Estimates, from a fitted model

Table. ML-estimated fundamental gap [eV].
Dy3GaS5.6O0.4 = 2.8
Sn0.96Te0.04O2 = 3.8
K2SnAs1.7Sb0.3S6 = 1.9
CsGdS4 = 2.5
Nb2As4O15 = 3.9
Al2BrON3 = 3.9
Ga4Bi2Se9 = 1.4
TlCdBr3O6 = 3.2